Machine-learning estimates, not calculations

formula	symmetry	system	method	remark	charge-state transition level (0/-) referenced to the VBM [eV]
4H-SiC	P63mc	Pt on Si's site next to interstitial F	surrogate HSE	shallow levels aren't counted	1.25